Values estimated by a neural network for real and hypothetical materials

ML-r2SCAN+rVV10 and r2SCAN run on KAlGeSe4 (P21) finished: hole Frohlich coupling = 2.46
ML-r2SCAN+rVV10 shifted to the HSE06 gap run on RbTbSe2 (P63/mmc, no. 194) finished: refractive index at 589 nm (across c) = 2.44